Properties predicted by machine learning for real and hypothetical materials (not simulated directly).

Task: estimate the ML-r2SCAN+U result for Tl2Li3VO4 (thallium lithium vanadium oxide) (Ibam).
Answer: G-modulus 20.7 GPa

Task: estimate the ML-r2SCAN with HSE06 band edges result for Ge-site Pb (Pb_{Ge}) in RuGe (ruthenium germanide) (P2_13) (in the growth environment that most promotes this defect) (remark: further charges may be stable).
Answer: ΔHf (EF = E_VBM + Eg/2) 1.29 eV